ML estimates for materials that may not exist

1. V₁₂MoGe₃ (space group No. 187): ML-DFT-r2SCAN imaginary part of the dielectric constant due to interband transitions at 1 eV 59
2. Y3Nb6SiGe2 (space group P-6m2): ML-DFT-r2SCAN imaginary part of the dielectric constant due to interband transitions at 1 eV 39
3. Zr₃Bi (space group No. 223): ML-DFT-r2SCAN imaginary part of the dielectric constant due to interband transitions at 1 eV 37
4. Ra₆Th₃Sc₄Pt₆Au₈ (space group No. 115): ML-DFT-r2SCAN imaginary part of the dielectric constant due to interband transitions at 1 eV 29
5. NiSnSb (space group No. 14): ML-DFT-r2SCAN imaginary part of the dielectric constant due to interband transitions at 1 eV 38
6. Ti₂CuAs (space group No. 11): ML-DFT-r2SCAN imaginary part of the dielectric constant due to interband transitions at 1 eV 24
7. Co8Ag2Al3 (space group Cmmm): ML-DFT-r2SCAN imaginary part of the dielectric constant due to interband transitions at 1 eV 37
8. AlNi₂Ga₂ (space group No. 164): ML-DFT-r2SCAN imaginary part of the dielectric constant due to interband transitions at 1 eV 12
9. ScHfPt (space group No. 38): ML-DFT-r2SCAN imaginary part of the dielectric constant due to interband transitions at 1 eV 30
10. BaAgSb₂ (space group No. 129): ML-r2SCAN+rVV10 imaginary part of the dielectric constant due to interband transitions at 1 eV 12
11. RaCu4Al8 (space group P4mm): ML-DFT-r2SCAN imaginary part of the dielectric constant due to interband transitions at 1 eV 51
12. YCaZn₂ (space group No. 63): ML-DFT-r2SCAN imaginary part of the dielectric constant due to interband transitions at 1 eV 27
13. Ti₃Al (space group No. 139): ML-DFT-r2SCAN imaginary part of the dielectric constant due to interband transitions at 1 eV 42
14. Sr₂Au₃Al₄Si (space group No. 115): ML-DFT-r2SCAN imaginary part of the dielectric constant due to interband transitions at 1 eV 34
15. Ca₂Pd₅Ag₅ (space group No. 47): ML-DFT-r2SCAN imaginary part of the dielectric constant due to interband transitions at 1 eV 23
16. PdCuSb₂ (space group No. 164): ML-DFT-r2SCAN imaginary part of the dielectric constant due to interband transitions at 1 eV 51